About these data: all values are estimated by a machine-learned model of the named method and are neither calculated nor measured. Some random noise has been added.

The ML-estimated HSE06 prediction for the neutral complex binding energy of the 1NN complex of substitutional Pd with the Cl interstitial in silicon is 1.7 eV.
System: a defect pair in CaF2 (Fm-3m) with interstitial Au next to the Nb-on-Ca substitution; functional: ML-estimated HSE06; neutral-state binding energy: 4.6 eV.
According to ML-estimated r2SCAN+rVV10, the interfacial work of separation for the interface between Au(111) and SnO2(110) (rutile structure) containing F at an areal density of 3.5 nm^-2 (remark: this method failed a lab check: a work of adhesion's change between two substrates) equals 1.8 J/m².
Within the ML-estimated HSE06 approximation, the binding energy (energy released when two neutral defects form a neutral pair) for a pair of adjacent defects in bulk hexagonal BN comprising substitutional Li on the B site and vanadium at an interstitial site takes the value 6.60 eV.
For a vacant Ge site with Mn on a host lattice site as its nearest neighbour in Ge (Fd-3m) (remark: all defects neutral), ML-estimated HSE06 gives the defect-defect binding energy as about 1.42 eV.
This section concerns substitutional S placed at the TiC (rock salt)-on-Si(111) interface (remark: an idealized interface), whose bulk-to-interface segregation energy in ML-estimated r2SCAN is -2.9 eV.
For the segregation energy (final minus initial energy as the dopant leaves the semiconductor interior for the best interface site) for one Ga atom in place of a host Si atom at the plane of contact between IrSn and Si(001) (remark: an idealized interface), the ML-estimated r2SCAN value is -0.89 eV.
Modelling SiGe, ordered as zinc blende (the real alloy is random) with an extra Zn atom between lattice sites sitting right next to the Al interstitial with ML-estimated HSE06, one finds that the defect binding energy (pair and separate parts all uncharged, positive means bound) is 1.0 eV.
Q: What is the ML-estimated HSE06 defect-pair binding energy for a pair of adjacent defects in SiGe, ordered as zinc blende (the real alloy is random) comprising a single F atom replacing Ge and substitutional Ag on the Si site (remark: all defects neutral)? A: 2.3 eV.
The ML-estimated r2SCAN value of the interfacial segregation energy (energy at the preferred interface site, taking the semiconductor interior as zero) for the H interstitial at the junction of CuSe2 and Si(001) (remark: an idealized interface) is about -0.82 eV.
